Output of a DFT surrogate (not simulated directly).

ML-HSE06 + spin-orbit coupling run on Zn0.3125Cd0.6875Se0.875Te0.125–InxGa1−xP (x = 0.9375) heterointerface, (110) orientation, at the in-plane lattice constant of InP (remark: this method failed a lab check) finished: hole barrier from the first layer into the second = -0.12 eV
ML-r2SCAN+rVV10 run on K4LaNp3S8 (R-3m) finished: energy of formation = -2.02 eV/atom
ML-r2SCAN meta-GGA run on BaAmO3 (C2/c), (10-1) surface finished: surface energy = 0.83 J/m2
ML-r2SCAN+rVV10 run on PmP2O6Br (P21), (100) surface (remark: 4f levels left out) finished: ionization energy = 8.07 eV
ML-r2SCAN+rVV10 run on ThGa2 (P6/mmm) finished: energy of formation = -0.75 eV/atom
ML-r2SCAN meta-GGA run on ZrAlO2 (P63/mmc) finished: bulk modulus = 201 GPa
ML-r2SCAN with HSE06 band edges run on Zr3Ir on c-BN(001) (remark: this method failed a lab check) finished: electron barrier = 3.50 eV
ML-r2SCAN meta-GGA run on PdRh6Ag (P4/mmm) finished: bulk modulus = 230 GPa